## amorphous 46Ta2O5–26.3GeO2–27.7ZrO2 (mol%)
ML-r²SCAN+rVV10 results
remark: a learned potential made the glass
E: 91 GPa

## InGaAs2(110) covered by CaAu5
ML-r2SCAN results
interfacial energy γ: 0.20 J m-2

## eldfellite-type NaV(SO4)2
ML-r²SCAN+U and HSE06 results
total (electronic + ionic) dielectric constant: 7.3

## amorphous As67Sc33 oxynitride with 23% N
an ML model of a learned potential results
mass density (ρ): 4.08 g/cm3

## F-43m BeSe(100) covered by P42/mnm GeO2(101)
ML-r²SCAN+rVV10 with HSE06 band edges results
barrier height for holes going from GeO2 to BeSe: -2.53 eV

## C18H30Se2 (P-1)
ML-r²SCAN+rVV10 results
CBM effective mass: 2.8 m₀

## Pd19As9Ga72 amorphous alloy
ML-r²SCAN+D3 results
remark: a learned potential made the glass
per-atom formation energy: -0.92 eV/atom

## a-SiO2/a-HfO2 interface with TaO_x interlayer (Ta dose 10.9×10¹⁴ cm⁻²)
ML-r2SCAN results
remark: a learned potential made the glass; this method failed a lab check; the HfO2 is largely crystalline
ΔVT: -0.220 V